Estimated by a model fitted to DFT

Ti5Si4 (100) [P4_12_12]/Mo3Si (111) [Pm-3n] / ML-r2SCAN+rVV10 / work of interfacial separation: 4.8 J m⁻²
AlP (110) [F-43m]/SrMnO3 (110) [Pm-3m] / ML-r2SCAN+rVV10 / work of interfacial separation: 1.9 J m⁻²
LaPt2 (111) [Fd-3m]/TiSe2 (0001) [P-3m1] / ML-r2SCAN+rVV10 / work of interfacial separation: 1.7 J m⁻²
LaYO3 (100) [Pnma]/PtP2 (100) [Pa-3] / ML-r2SCAN+rVV10 / work of interfacial separation: 1.5 J m⁻²